Task: estimate the ML-r2SCAN+rVV10 with HSE06 band edges result for AlAs (100) (F-43m)/Cu2HgGeS4 (001) (I-42m).
Answer: valence band lineup (AlAs measured from Cu2HgGeS4) 0.85 eV

Task: estimate the ML-r2SCAN+rVV10 result for amorphous B oxynitride with 66% N (remark: a learned potential made the glass).
Answer: E-modulus 118 GPa

Task: estimate the ML-HSE06 with spin–orbit coupling result for the interface of GaP1−xSbx (x = 0.3125) with InxAl1−xSb (x = 0.0625) grown on GaAs(001) (remark: this method failed a lab check).
Answer: valence band lineup (GaP0.6875Sb0.3125 measured from In0.0625Al0.9375Sb) -0.54 eV

Task: estimate the ML-r2SCAN meta-GGA result for MnFeCu2 (012) [Pmc2_1].
Answer: E_surf 1.81 J m⁻²